Estimates, from a fitted model

Columns: ML-estimated volume per atom [Å³]; ML-estimated thermal conductivity [W m⁻¹ K⁻¹]; ML-estimated Debye θ [K]
Be$_{2}$KBH$_{2}$O$_{3}$ | 11.11 3.51 505
FeSbSe$_{2}$Cl | 23.8 1.19 196
GeH$_{17}$N$_{5}$O$_{3}$ | 8.47 2.41 393
PdFe$_{3}$CsBr$_{9}$ | 29.3 0.86 128
La$_{5}$NaO$_{8}$ | 15.78 1.83 373
SrH2Ge2O6 | 11.91 2.07 390
H$_{4}$Pb$_{3}$C$_{4}$Cl$_{4}$O$_{4}$ [Pbcn, no. 60] | 15.79 0.98 190
Cr$_{3}$CN [Cmcm, no. 63] | 9.29 10.0 684
Sn$_{6}$Pt$_{3}$Pr$_{2}$ | 22.9 11.2 221
CrK$_{2}$F$_{4}$ | 16.46 1.75 335
ZrH6O4I2Cl4 | 18.33 1.12 178
Er$_{2}$Ba$_{4}$Sb$_{4}$S$_{13}$ | 26.6 0.63 229
PrSn2Mo2N | 18.43 5.2 297
Ba$_{4}$SbAsSe | 38.2 0.63 172
MgFeH$_{14}$O$_{8}$F$_{4}$ | 8.69 1.89 429
Sb$_{11}$H$_{2}$CCl$_{11}$ | 28.1 0.64 148
As$_{2}$Se | 23.4 2.28 228
SrCr4Ni3Ru2O14 | 10.19 3.97 526
AuZnGdSe$_{3}$ | 23.6 0.82 189
TaH6C1.92Si0.08Cl3O2 [P-1] | 14.01 1.56 202
AgVCsS$_{3}$ | 26.0 0.58 171
CdBe$_{2}$NaB$_{2}$O$_{6}$F | 10.44 2.53 495
H$_{4}$Si$_{6}$SeCl$_{3}$F | 20.1 2.55 228
CuB2Ti2O7Br2 | 13.85 2.63 365
Rb$_{3}$C$_{4}$N$_{6}$O$_{10}$ | 15.03 1.39 217
Cu$_{3}$In$_{4}$DyO$_{12}$ | 11.20 3.17 446
CrYGe$_{3}$ | 17.83 3.94 287
HfH2P2O6 | 12.83 4.29 326
Na3Li6Sn2B3O11 | 11.51 2.14 428
Cs$_{0.39}$Rb$_{1.61}$ | 94.9 30.7 51.4
SrSiP$_{2}$O$_{8}$ [C2/m, no. 12] | 11.61 3.65 583
NdAlSe$_{3}$ [Cmcm, no. 63] | 24.1 0.97 252